{"formula": "CdTe/Cd0.5625Hg0.4375Te, strained to GaSb (110)", "xc": "ML-HSE06 + SOC", "remark": "this method failed a lab check", "conduction band offset of Hg0.4375Cd0.5625Te with respect to CdTe [eV]": -0.4}
{"formula": "Zn0.5Mg0.5Se0.75Te0.25/Ga0.3125In0.6875As, strained to Zn0.5Mg0.5Se (001)", "xc": "ML-HSE06 + SOC", "remark": "this method failed a lab check", "conduction band offset of In0.6875Ga0.3125As with respect to Zn0.5Mg0.5Se0.75Te0.25 [eV]": -0.9}
{"formula": "In0.5Ga0.5As0.9375Sb0.0625/GaSb0.25As0.75, strained to In0.47Al0.53As (001)", "xc": "ML-HSE06 + SOC", "remark": "this method failed a lab check", "conduction band offset of GaAs0.75Sb0.25 with respect to In0.5Ga0.5As0.9375Sb0.0625 [eV]": 0.3}
{"formula": "In0.3125Ga0.6875P/In0.3125Al0.6875P on GaAs(001)", "xc": "ML-HSE06 + SOC", "remark": "this method failed a lab check", "conduction band offset of In0.3125Al0.6875P with respect to In0.3125Ga0.6875P [eV]": -0.2}
{"formula": "InAs0.5P0.3125Sb0.1875/In0.3125Al0.6875As0.5Sb0.5 on GaSb(110)", "xc": "ML-HSE06 + SOC", "remark": "this method failed a lab check", "conduction band offset of In0.3125Al0.6875As0.5Sb0.5 with respect to InAs0.5P0.3125Sb0.1875 [eV]": 0.9}
{"formula": "In0.5625Al0.1875Ga0.25Sb/Al0.1875In0.8125Sb, strained to In0.3125Ga0.6875Sb (110)", "xc": "ML-HSE06 + SOC", "remark": "this method failed a lab check", "conduction band offset of In0.8125Al0.1875Sb with respect to In0.5625Al0.1875Ga0.25Sb [eV]": 0.1}
{"formula": "In0.8125Ga0.1875As0.625P0.375/InP, strained to InP (110)", "xc": "ML-HSE06 + SOC", "remark": "this method failed a lab check", "conduction band offset of InP with respect to In0.8125Ga0.1875As0.625P0.375 [eV]": 0.2}
{"formula": "In0.9375Al0.0625As0.8125Sb0.1875/In0.5Ga0.5As0.625Sb0.375, strained to InAs (001)", "xc": "ML-HSE06 + SOC", "remark": "this method failed a lab check", "conduction band offset of In0.5Ga0.5As0.625Sb0.375 with respect to In0.9375Al0.0625As0.8125Sb0.1875 [eV]": 0.2}
{"formula": "Cd0.8125Zn0.1875Se/AlP0.25As0.75, strained to InP (001)", "xc": "ML-HSE06 + SOC", "remark": "this method failed a lab check", "conduction band offset of AlAs0.75P0.25 with respect to Zn0.1875Cd0.8125Se [eV]": 0.6}
{"formula": "InSb0.75As0.25/In0.6875Ga0.3125As0.4375P0.5625, strained to InP (001)", "xc": "ML-HSE06 + SOC", "remark": "this method failed a lab check", "conduction band offset of In0.6875Ga0.3125As0.4375P0.5625 with respect to InAs0.25Sb0.75 [eV]": -0.1}
{"formula": "In0.875Al0.125P0.3125Sb0.6875/AlSb on InP(001)", "xc": "ML-HSE06 + SOC", "remark": "this method failed a lab check", "conduction band offset of AlSb with respect to In0.875Al0.125P0.3125Sb0.6875 [eV]": 0.4}
{"formula": "In0.0625Ga0.9375N/Mg0.25Zn0.75O on AlN(0001)", "xc": "ML-HSE06 + SOC", "remark": "this method failed a lab check", "conduction band offset of Mg0.25Zn0.75O with respect to In0.0625Ga0.9375N [eV]": 0.1}
{"formula": "In0.0625Al0.75Ga0.1875N/Al0.625In0.375N, strained to AlN (0001)", "xc": "ML-HSE06 + SOC", "remark": "this method failed a lab check", "conduction band offset of In0.375Al0.625N with respect to In0.0625Al0.75Ga0.1875N [eV]": -1.2}
{"formula": "ZnTe0.1875Se0.8125/Ge, strained to GaAs (001)", "xc": "ML-HSE06 + SOC", "remark": "this method failed a lab check", "conduction band offset of Ge with respect to ZnSe0.8125Te0.1875 [eV]": -0.1}
{"formula": "Al0.6875Ga0.3125As0.5625P0.4375/Al0.1875Ga0.8125P on GaAs0.375P0.625(001)", "xc": "ML-HSE06 + SOC", "remark": "this method failed a lab check", "conduction band offset of Al0.1875Ga0.8125P with respect to Al0.6875Ga0.3125As0.5625P0.4375 [eV]": 0.1}
{"formula": "Al0.9375In0.0625N/Ga0.75Al0.25N, strained to GaN (0001)", "xc": "ML-HSE06 + SOC", "remark": "this method failed a lab check", "conduction band offset of Al0.25Ga0.75N with respect to In0.0625Al0.9375N [eV]": -0.7}
{"formula": "Ga0.875In0.125As/GaSb0.5625As0.4375, strained to InP (001)", "xc": "ML-HSE06 + SOC", "remark": "this method failed a lab check", "conduction band offset of GaAs0.4375Sb0.5625 with respect to In0.125Ga0.875As [eV]": 0.4}
{"formula": "ZnTe0.0625S0.9375/MgTe0.125S0.875, strained to GaAs (001)", "xc": "ML-HSE06 + SOC", "remark": "this method failed a lab check", "conduction band offset of MgS0.875Te0.125 with respect to ZnS0.9375Te0.0625 [eV]": 0.5}
{"formula": "Ga0.1875In0.8125P/In0.375Al0.5Ga0.125As, strained to InP (110)", "xc": "ML-HSE06 + SOC", "remark": "this method failed a lab check", "conduction band offset of In0.375Al0.5Ga0.125As with respect to In0.8125Ga0.1875P [eV]": 0.2}
{"formula": "GaAs/GaSb, strained to Ge (110)", "xc": "ML-HSE06 + SOC", "remark": "this method failed a lab check", "conduction band offset of GaSb with respect to GaAs [eV]": 0.0}
{"formula": "InAs0.6875P0.3125/In0.375Ga0.625As on GaP(110)", "xc": "ML-HSE06 + SOC", "remark": "this method failed a lab check", "conduction band offset of In0.375Ga0.625As with respect to InAs0.6875P0.3125 [eV]": 0.4}
{"formula": "Al0.75Ga0.25As0.5625Sb0.4375/In0.25Al0.75As0.75Sb0.25, strained to InP (001)", "xc": "ML-HSE06 + SOC", "remark": "this method failed a lab check", "conduction band offset of In0.25Al0.75As0.75Sb0.25 with respect to Al0.75Ga0.25As0.5625Sb0.4375 [eV]": -0.1}
{"formula": "Zn0.1875Cd0.8125Se/In0.75Ga0.25As on InP(001)", "xc": "ML-HSE06 + SOC", "remark": "this method failed a lab check", "conduction band offset of In0.75Ga0.25As with respect to Zn0.1875Cd0.8125Se [eV]": -0.2}
{"formula": "Al0.5625Ga0.4375P/Si0.1875Ge0.8125 on Ge(110)", "xc": "ML-HSE06 + SOC", "remark": "this method failed a lab check", "conduction band offset of Si0.1875Ge0.8125 with respect to Al0.5625Ga0.4375P [eV]": 0.0}